Estimates, from a fitted model

# ML-estimated highest optical mode frequency [cm⁻¹]
CdH$_2$CClO$_3$ 3136
Cs2AlAgCl6 423
CsPt2Ge2 (I4/mmm) 272
Na$_4$CdP$_2$ (sodium cadmium phosphide) 338
LiFeI$_4$ (lithium iron iodide) (P2$_1$/c, no. 14) 267
Rb$_{1.2}$Cs$_{0.8}$Ti$_6$O$_{13}$ (rubidium cesium titanium oxide) 923
HoIn2Si2PO11 1187
K$_2$PtF$_4$ (potassium platinum fluoride) 519
Nd(SeH)$_3$ 2147
KAg$_3$(IrO$_3$)$_2$ 672
Sm$_{0.2}$Y$_{0.8}$S (samarium yttrium sulfide) 303
calcium peroxide (I4/mmm, no. 139) 908
As$_2$Te 216
Ba$_2$IrP$_3$ (barium iridium phosphide) 418
K8P4Sn 309
BaMg(SiO3)2 1107